Predictions of a model fitted to DFT for materials that may not exist

When Zr$_2$NbRh$_5$ (space group Pbam, No. 55) is calculated with ML-r²SCAN, the R(450 nm) is 52.7 %.